ML estimates for real and hypothetical materials (not first-principles results):

formula & symmetry & theory & effective mass (holes) [m₀] \\
\hline
CuFe2Se3 & Pnma & ML-DFT (r2SCAN) & 1.73 \\